Estimates, from a fitted model

Columns: ML-estimated electron effective mass [m_e]; ML-estimated total thermal conductivity [W m⁻¹ K⁻¹]; ML-estimated bulk modulus [GPa]; ML-estimated shear modulus [GPa]
Cr2Hg3Se6: 0.384 0.78 43.0 18.6
As3KMg4: 0.422 3.2 33.9 20.1
Ba2Eu0.2Ca0.8P2: 0.88 1.0 37.9 20.3
ISb (C2/m, No. 12): 0.219 1.0 17.1 8.2
As4In2Mg3: 0.116 2.5 50 25.4
Ge2S5: 0.80 3.6 14.9 11.8
Na2BaC4O8: 4.57 1.9 38.6 17.2
Br3CoCs: 18.0 0.76 15.8 7.0
TeS2: 0.458 1.8 16.3 11.8
BO6Y3: 0.79 4.2 157 68
B0.75In0.25As: 0.378 41 109 74
Ca3Ga2O12Ti3: 2.30 3.3 155 84
As8Sr5: 0.410 1.4 45.0 27.4
BeP1.8As0.2: 0.493 16 85 67
Nb0.17Ti0.83S2 (P-3m1, No. 164): 0.66 3.9 48.2 29.2
SrIn2Fe2P4: 0.82 2.7 66 39.3